Zr4ZnSb in P4/mcc; ML-r2SCAN+rVV10; formation energy: -0.5 eV per atom
Ca2Y3BiPt5 in P2/m; ML-r2SCAN meta-GGA; formation energy: -1.1 eV per atom